Properties predicted by machine learning for known or invented materials (not first-principles results).

ordered HgSe0.75S0.25 in R3m was studied in ML-r²SCAN+rVV10, where its shear modulus equals 13 GPa.
Within ML-r²SCAN, Ti3Mn2Cd in P4/mmm is found to have a shear modulus of 53 GPa.
Ba15BiCo8Mo8O48 in P1 was studied in ML-r²SCAN+U, where its shear modulus equals 56 GPa.
Mg2CdZn2Te5 in I4/mmm was studied in ML-r²SCAN, where its shear modulus equals 17 GPa.
Within ML-r²SCAN, GaTe2P5 in P-1 is found to have a shear modulus of 13 GPa.
Within ML-r²SCAN, Ca2MgRh2Ga3 in Cm is found to have a shear modulus of 28 GPa.
Co5Al8 in I-43m was studied in ML-r²SCAN, where its shear modulus equals 77 GPa.
Within ML-r²SCAN+rVV10, terbium(III) bromide in C2/m is found to have a shear modulus of 7 GPa.